Surrogate-model predictions for real and hypothetical materials (not calculations):

ML-HSE06 hybrid DFT run on C5H9N2O8Yb in C2 finished: predicted band gap = 4.73 eV
ML-HSE06 hybrid DFT run on Na5TiP3 in P21/c finished: predicted band gap = 1.76 eV
ML-HSE06 hybrid DFT run on InRhTe4 in P21/c finished: predicted band gap = 0.07 eV
ML-HSE06 hybrid DFT run on Ca4Sb2O in I4mm finished: predicted band gap = 1.58 eV
ML-GW (G0W0@r2SCAN) run on YSbSe2 in P2/c finished: predicted band gap = 0.68 eV
ML-HSE06 hybrid DFT run on BaSr2CaCl8 in Pmmm finished: predicted band gap = 6.44 eV
ML-HSE06 hybrid DFT run on NaGd(CO3)2 in R-3 finished: predicted band gap = 6.47 eV
ML-HSE06 hybrid DFT run on C16H11ClSi2O3 in P-1 finished: predicted band gap = 3.77 eV
ML-HSE06+D3 run on ZnBr2 in Ibam finished: predicted band gap = 4.77 eV
ML-HSE06 hybrid DFT run on LiNb(BO3)2 in R-3 finished: predicted band gap = 4.88 eV
ML-HSE06 hybrid DFT run on CsTbSiS4 in P212121 (remark: 4f levels left out) finished: predicted band gap = 3.92 eV
ML-DD-r2SCANH with spin-orbit coupling run on anhydrous carnotite (KUVO6) finished: predicted band gap = 5.12 eV
ML-HSE06 hybrid DFT run on Sc2TiO5 in P21212 finished: predicted band gap = 4.83 eV
ML-HSE06 hybrid DFT run on Cs3ReH8 in I-42m finished: predicted band gap = 3.10 eV
ML-HSE06 hybrid DFT run on NaLi3Mg4Sb4 in Fddd finished: predicted band gap = 1.48 eV
ML-HSE06 hybrid DFT run on Cs2SnGeI6 in Fm-3m finished: predicted band gap = 0.69 eV
ML-HSE06 hybrid DFT run on Cu(SeO2)2(PF6)2 in Fdd2 finished: predicted band gap = 4.07 eV
ML-GW (G0W0@r2SCAN) run on Sr2DySbO6 in Fm-3m (remark: 4f levels left out) finished: predicted band gap = 6.32 eV
ML-PBE0 run on RbZrF5 in P21/c finished: predicted band gap = 9.24 eV
ML-HSE06 hybrid DFT run on Tl2LaSb4O12Cl in R-3 finished: predicted band gap = 2.60 eV
ML-HSE06 hybrid DFT run on Lu3Mg10Ga3Si3Ni10 in C2 finished: predicted band gap = 0.00 eV
ML-HSE06 hybrid DFT run on Cs2NaScI6 in Fm-3m finished: predicted band gap = 3.35 eV
ML-HSE06 hybrid DFT run on Cs5GeSb2P in P21/c finished: predicted band gap = 1.18 eV
ML-HSE06 hybrid DFT run on filled β-manganese Mo3Co2N finished: predicted band gap = 0.00 eV